Machine-learning estimates, not calculations

Formula, Symmetry, System, Method, Remark, Result
4H-SiC, -, Pt_Si-Cu_i complex, ML-predicted HSE06, shallow levels aren't counted, transition level above valence band (-1/-2) 2.8 eV
α-Al2O3, -, Hf_Al-Na_i pair, ML-predicted HSE06, -, charge-conserving binding energy for Hf_Al(-1) + Na_i(+1) → Hf_Al–Na_i(0) 1.59 eV
Si3N4, P63/m, "Ta migration by the interstitial mechanism, β-phase, charge +1", estimated r2SCAN, -, activation energy for migration 0.98 eV
WS2, P63/mmc, "Cl_i in charge state +1, bulk 2H", estimated r2SCAN, -, migration enthalpy 0.88 eV